Properties predicted by machine learning for known or invented materials (not calculations).

Compound & Symmetry & Theory & Remark & Predicted energy gap [eV] \\
\hline
In2(O2)Cl4 & C2/m, monoclinic & ML-HSE06 hybrid DFT & - & 3.8 \\
Ba2AlAtO6 & Pnma & ML-G0W0 with spin-orbit coupling & - & 3.7 \\
CuO5 & R-3, rhombohedral & ML-HSE06 hybrid DFT & - & 1.3 \\
La2MgIrSe6 & R-3, rhombohedral & ML-HSE06 hybrid DFT & - & 0.0 \\
Sc2TiTaN4 & P2/m & ML-HSE06 hybrid DFT & - & 0.0 \\
BaSO4 & P4/nmm, tetragonal & ML-HSE06 hybrid DFT & - & 7.3 \\
CsK3ZnBi2 & P63/mmc & ML-HSE06 hybrid DFT & - & 0.9 \\
SrAl2C2 & P63/mmc, hexagonal & ML-HSE06 hybrid DFT & - & 1.2 \\
Y3SbTe6 & C2/m, monoclinic & ML-HSE06 hybrid DFT & - & 1.6 \\
Mn3AlV2GeI13 & P2/c, monoclinic & ML-HSE06 hybrid DFT & - & 2.9 \\
CaPbBr2F2 & P4mm & ML-DD-r²SCANH with spin-orbit coupling & - & 4.9 \\
BiFeSrO6 & P-31c, trigonal & ML-HSE06 hybrid DFT & - & 2.4 \\
HoBO3 & Pnma & ML-HSE06 hybrid DFT & 4f levels left out & 6.8 \\
CsLiCeSe2S & Pnma, orthorhombic & ML-DD-RSH-CAM with spin-orbit coupling & - & 2.4 \\
Cu2Ni4HgSb2Pb6 & P4mm, tetragonal & ML-HSE06 hybrid DFT & - & 0.0 \\
Tl3PbRu4O14 & R-3m & ML-HSE06 hybrid DFT & - & 0.0 \\
La5Ge2Te4Se2 & Immm & ML-HSE06 hybrid DFT & - & 0.0 \\
P10H18N2O6 & P21, monoclinic & ML-HSE06 hybrid DFT & - & 4.7 \\
CsK5Mg6F18 & C2/m, monoclinic & ML-HSE06 hybrid DFT & - & 9.2 \\
Cs2MgBr4 & P21/m, monoclinic & ML-HSE06 hybrid DFT & - & 5.3 \\
Ca2ZnSi2O7 & P-421m & ML-G0W0 with spin-orbit coupling & - & 7.1 \\
Cs2Ba2Te3 & R-3m, rhombohedral & ML-G0W0 with spin-orbit coupling & - & 3.1 \\
MnTiTe2 & Pnma, orthorhombic & ML-HSE06 hybrid DFT & - & 0.5 \\
Na4Sr3La6Ti5O24 & R-3, rhombohedral & ML-HSE06 hybrid DFT & - & 4.6 \\
Rb4AuI2Br & P2/m & ML-HSE06 hybrid DFT & - & 4.1 \\
Ba3Fe2O6 & I4/mmm & ML-DD-RSH-CAM with spin-orbit coupling & - & 3.9 \\
KLiTa2Si4O14 & Pc, monoclinic & ML-HSE06 hybrid DFT & - & 6.0 \\
Na2S·5H2O & Cmcm, orthorhombic & ML-HSE06 hybrid DFT & - & 4.6 \\
tetragonal Mg2CoH5 & - & ML-DD-r²SCANH with spin-orbit coupling & - & 1.5 \\
Ca3HgTi4O12 & P42mc, tetragonal & ML-HSE06 hybrid DFT & - & 3.3 \\
TlFe7Bi6Se2O23 & R-3, rhombohedral & ML-HSE06 hybrid DFT & - & 1.9 \\
Cr3Pt2N2 & I4/mmm, tetragonal & ML-HSE06 hybrid DFT & - & 0.0 \\